Surrogate-model predictions

Within surrogate r2SCAN+rVV10, I4/mmm ZrAl3(001) grown on Pm-3m BaNbO3(100) is found to have a work of separation of 2.4 J/m². Pnma Ir3Si4(100) on P63/mmc YCuO2(10-10) was studied in surrogate r2SCAN+rVV10 (remark: this method failed a lab check: work of separation), where its work of separation equals 2.3 J/m². P-6m2 MoP(10-11) grown on Im-3m Mo(100) was studied in surrogate r2SCAN+rVV10, where its work of separation equals 4.5 J/m². Within surrogate r2SCAN+rVV10, P6/mmm LaZn5(0001) grown on P-3m1 CaZn2P2(0001) (remark: this method failed a lab check: work of separation) is found to have a work of separation of 1.4 J/m².